Approximate values from a learned model for known or invented materials (not first-principles results).

[ML-r²SCAN] Ba2PdZn3 in Fmmm, orthorhombic: ρλ product along the best axis = 15.4 ×10⁻¹⁶ Ω m²
[ML-r²SCAN] La8Rh39Sb21TaZn4 in P-4m2, tetragonal: C66 = 53.6 GPa